ML estimates for possibly hypothetical materials (not calculations):

Calculations on a-Y0.9Hf0.1O1.55 on InP with ML-r2SCAN with hybrid band edges (remark: a learned potential made the glass; this method failed a lab check) yield an electron barrier of 2.38 eV.
Calculations on TaCo4BiO12 [P42/mnm] with ML-HSE06 hybrid DFT yield an estimated band gap of 0.98 eV.
Calculations on Li on the Hg site (LiHg) in HgCd3Te4 [I-42m] with ML-DD-RSH-CAM (remark: further charges may be stable) yield a transition level above valence band (0/-1) of 0.01 eV.
With an ML model of a dielectric-dependent hybrid+SOC, we obtain for La0.5Y0.5ScO3/KTa0.75Nb0.25O3 on SrTi0.75Ge0.25O3(001) (remark: this method failed a lab check) a hole barrier from the first layer into the second of 0.18 eV.
Calculations on non-crystalline Zr0.49Ca0.23Hf0.17La0.11O1.715 with ML-r2SCAN meta-GGA (remark: a learned potential made the glass) yield a static dielectric constant of 20.7.
With ML-r2SCAN meta-GGA, we obtain for PtZn in contact with Ga2AsSb(001) an interface energy of 0.65 J/m².
With ML-r2SCAN meta-GGA, we obtain for the LaMg5Ge2(031) surface [Immm] a work function of 3.42 eV.
With ML-r2SCAN meta-GGA, we obtain for a neutral Sn vacancy (VSn) in NiSn3Ru [P-3m1] (tin chemical potential at its upper limit) a formation energy of 1.71 eV.
Calculations on a Ru3Ti/a-Al2O3 gate stack, with 4.5 interfacial O atoms per nm² with ML-r2SCAN meta-GGA (remark: a learned potential made the glass; this method failed a lab check) yield an effective work function of 4.80 eV.
With ML-r2SCAN meta-GGA, we obtain for Ti2NNb2O7(PO4)3 [P1] a shear modulus of 46.0 GPa.
With ML-r2SCAN meta-GGA, we obtain for non-crystalline Si0.77Mg0.09La0.08Ti0.06O1.87 (remark: a learned potential made the glass) a formation energy of -2.99 eV/atom.
Calculations on bilayer Ga2Se5 with ML-r2SCAN+rVV10 (remark: this method failed a lab check) yield a work of separation of 0.282 J/m².
Calculations on a crystalline HfAlN2/a-Al2O3 gate stack with ML-r2SCAN meta-GGA (remark: a learned potential made the glass) yield a unrelaxed work of separation of 2.59 J/m².
Calculations on CaZr5AsN2 [P-4m2] with ML-r2SCAN meta-GGA yield a plasma frequency of 2.75 eV.
With ML-r2SCAN meta-GGA, we obtain for Sc3Al3PtO11 [P21/m] an electronic permittivity of 4.32.
Calculations on a La0.5Bi0.5AlO3/PbTiO3 heterostructure grown on Sr0.5Pb0.5Ti0.75Ge0.25O3(001) with an ML model of a dielectric-dependent hybrid+SOC (remark: this method failed a lab check) yield a hole barrier from the first layer into the second of -0.93 eV.